# Neural-network predictions for real and hypothetical materials

formula  symmetry  method  resistivity at 300 K [μΩ cm]
tetragonal In5NiCo4  P4/mmm, no. 123  ML-DFT-r2SCAN  15.0
orthorhombic Ga12Ti7Sc14  Fmm2, no. 42  ML-DFT-PBEsol  169
rhombohedral Zn3Sc12O17  R-3m, no. 166  ML-DFT-r2SCAN  60
cubic Sc3SbC  Pm-3m, no. 221  ML-DFT-r2SCAN  32.9
Ag3Y  P-6m2  ML-DFT-r2SCAN  16.8
rhombohedral Sn4Pd3La4  R3, no. 146  ML-DFT-PBEsol  145
tetragonal FeTa2  I4/mcm, no. 140  ML-PBEsol + SOC  74
orthorhombic SnPd2Ca2  Fdd2, no. 43  ML-DFT-PBEsol  64
monoclinic BeNd6S5  C2/m, no. 12  ML-DFT-r2SCAN  32.0
hexagonal Ir3Ru  P6_3/mmc, no. 194  ML-DFT-r2SCAN  8.5
Ba8SrAu4  C2/m  ML-DFT-PBEsol  98
tetragonal Pd4BaGe4  I4/m, no. 87  ML-DFT-PBEsol  47
cubic Ni12Sc3YLa2  F-43m, no. 216  ML-DFT-r2SCAN  37.4
trigonal Ti2SrSb2O  P-31m, no. 162  ML-DFT-PBEsol  88
Y4C4Te  P-1  ML-DFT-PBEsol  89
Tl8Ni7Te8Au49  P4/nmm  ML-DFT-r2SCAN  36.9
hexagonal TaHf3N4  P6_3/mmc, no. 194  ML-DFT-PBEsol  38.6
cubic Al2Li  Fm-3m, no. 225  ML-DFT-r2SCAN  7.4
CaCu3Ge2  P6/mmm  ML-DFT-PBEsol  16.7
hexagonal V2Ta2YGd  P6_3/m, no. 176  ML-DFT-PBEsol  137
monoclinic Co3Fe3La5B10  Pm, no. 6  ML-DFT-PBEsol  124
monoclinic Pt3Ga6Sc2Ca3  Cm, no. 8  ML-DFT-r2SCAN  37.9
orthorhombic VAuZr2  Amm2, no. 38  ML-DFT-r2SCAN  108
hexagonal Rh3LaGe2  P6/mmm, no. 191  ML-DFT-r2SCAN  17.1
tetragonal PdIrMg4  I422, no. 97  ML-PBEsol + SOC  14.7
triclinic Al3Mn3Zr  P-1, no. 2  ML-DFT-r2SCAN  126
monoclinic Ga2CdO2  P2_1/c, no. 14  ML-DFT-PBEsol  21.6
cubic Al16VCu7  Fm-3m, no. 225  ML-DFT-r2SCAN  13.9
orthorhombic In4PtCe  Cmcm, no. 63  ML-DFT-r2SCAN  30.7
Zr2SiN  P63/mmc  ML-DFT-PBEsol  22.5
monoclinic Zr2YCa3As6  C2/m, no. 12  ML-DFT-r2SCAN  38.3
SmCuRh  I-42m  ML-DFT-r2SCAN  31.8